Estimates, from a fitted model

For each compound: ML-estimated band gap [eV]; ML-estimated formation energy [eV per atom]
Ge0.56TePb0.44: 0.47 -0.27
Fm-3m Cs1.4K0.6SnIBr5: 2.14 -1.36
Mg0.25Zn0.75AgAs (P63/mmc, No. 194): 0.47 -0.19
Ag3Al2Cl9: 4.65 -1.35
KTaSe2O7: 4.52 -1.83
Ba2SiSe5Cu2: 2.32 -1.22
SrY2NiO5: 2.47 -3.10
GaS3: 2.55 -0.60
Sn0.12Pb0.88Se: 0.09 -0.49
PbSr2O3: 2.84 -2.40
CrCu2SO7: 2.03 -1.44
Mo0.89W0.11Te2: 0.84 -0.29
Ca2CuRuO6: 0.55 -1.98
Cd2.4Mg0.6Al3N5: 2.82 -0.85
Fdd2 Na2Cd(SnTe3)2: 1.19 -0.48
AgMgV0.4Nb0.6O4: 2.72 -2.30
Ba2YInO5: 3.77 -2.95
SmTaN2O: 1.99 -2.14
O9H7Br2Mo: 3.58 -0.80
NiHgSeCl: 1.68 -0.53
Ca3.41Ho0.59Bi3: 0.28 -1.00
SrHgGe0.9Sn0.1Se4: 2.27 -0.88
SrCr2S4: 1.42 -1.33
NiBr1.9Cl0.1: 2.79 -0.73
Ca9Ga2N8: 1.75 -0.95
Sr5Fe2As2O13: 2.35 -2.49
AlGaCu2S4: 2.90 -0.88
KScAs2O7: 5.03 -2.23
Tl3La0.99Ce0.01V2O8: 2.88 -2.24
Ba8Sn3.99Ge0.01S15: 2.50 -1.68
AsI2.76F0.24: 2.39 -0.25
BaPt2Se3 (P41212, No. 92): 1.23 -0.98